Learned estimates of DFT results for possibly hypothetical materials (not calculations):

| compound | space group | functional | result |
|---|---|---|---|
| Cu2TeSe2S | P-1 | ML-r²SCAN | reflectance (dip in reflectance) 35.2 % |
| monoclinic TbNb3O9 | No. 5 | ML-r²SCAN | highest polar longitudinal frequency 913 cm-1 |